{"compound": "VSi3Ir2Se4", "space_group": "R-3m", "method": "ML-DFT (r2SCAN)", "modulus of rigidity [GPa]": 41.8}
{"compound": "URb2O2Cl4", "space_group": "C2/m", "method": "ML-DFT (r2SCAN)", "estimated band gap [eV]": 2.46}